Nominal ML-estimated highest phonon frequency ω_max of Li2Zn(CrO4)2: 109 meV
Nominal ML-estimated highest phonon frequency ω_max of YIO: 66.9 meV
Nominal ML-estimated highest phonon frequency ω_max of PCl5: 68.1 meV